{"compound": "Mn3Pd10", "space_group": "P63/mmc", "system": "Pd migration by the interstitial mechanism, path: the easiest", "method": "ML-r²SCAN on a learned potential's paths", "activation energy for migration [eV]": 0.40}
{"compound": "Ge/Hg0.3125Zn0.6875S0.75Te0.25 on Si(110)", "method": "ML-HSE06 + spin-orbit coupling", "remark": "this method failed a lab check", "ΔEv (Ge relative to Hg0.3125Zn0.6875S0.75Te0.25) [eV]": 1.07}
{"compound": "amorphous SiO2/HfO2 stack with an oxide layer whose cations are 50% carbon and 50% dysprosium", "method": "ML-r²SCAN", "remark": "a learned potential made the glass; this method failed a lab check; the HfO2 is largely crystalline", "threshold voltage shift [V]": -0.403}
{"compound": "amorphous SiO2/HfO2 stack with an oxide layer whose cations are 75% tin and 25% cerium", "method": "ML-r²SCAN", "remark": "a learned potential made the glass; this method failed a lab check; the HfO2 is largely crystalline", "threshold voltage shift [V]": -0.168}
{"compound": "V2Ti3Zr3C6", "space_group": "P-31m, #162", "method": "ML-r²SCAN", "ΔEf [eV/atom]": -0.79}
{"compound": "Sn2Au3Ge", "space_group": "Cmc21, #36", "method": "ML-r²SCAN", "ωp [eV]": 4.59}
{"compound": "K3Li3Ta2TeS7", "space_group": "P21/c", "method": "ML-r²SCAN+rVV10", "conduction-band effective mass [m_0]": 3.2}
{"compound": "InSc3O6(010)", "space_group": "Cmc21, #36", "method": "ML-r²SCAN", "Cl adsorption energy (r2SCAN) [eV]": -0.45}